Compound & Method & Remark & Young's modulus [GPa] \\
\hline
a-Al$_{50}$Fe$_{37}$Zr$_{13}$ & ML-DFT (r2SCAN) & a learned potential made the glass; the modulus is about 15% above a fully relaxed glass's & 124 \\